Estimates, from a fitted model

Columns: ML-estimated work function φ [eV]; ML-estimated volume per atom [Å^3]; ML-estimated modulus of rigidity [GPa]; ML-estimated characteristic Debye temperature [K]
AgSbP2Se6 = 5.22 25 13.0 171
Ni3FeCaSrAs4 = 3.30 17.7 36.7 265
PbTi8Sc3C3 = 3.70 16.1 73 439
SnMo2 (Fm-3m) = 4.48 17.3 87 362
YGa12 = 4.19 18.5 33.6 280
Rb2SeI6 = 5.13 41 5.8 109
PbCuTeF = 4.87 21 14.6 161
Ce0.39Mg0.61B6 = 3.39 8.9 145 902
Bi2Cu3Se2 = 4.66 22 13.8 149
Zn1.31Sn0.69N2 = 4.66 12.8 73 460
Ce5C4 = 2.15 20 29.1 237
CsFe2Se2 = 1.67 25 16.8 186
PdMn3 = 4.72 14.4 57 347
Ba0.8La0.2B6 = 2.85 11.0 132 762
HgAlCuO3 = 5.57 12.5 41.5 323
MnCaO2 = 3.49 12.3 67 548
Ba2O (R-3m) = 2.30 41 6.2 124
SnMnS2 = 4.40 22 24.8 255
CrBaS4 (C2/m) = 4.70 25 13.5 223
Ba0.81Sr0.19TiO3 = 4.41 12.7 77 426
Pt0.7Ir0.3 = 5.73 14.7 102 289
V0.98Mn0.02 = 4.25 13.8 44.7 396
Ge0.988Sb0.012 = 4.70 23 46.0 349
BiYbO3 = 4.47 14.5 52 308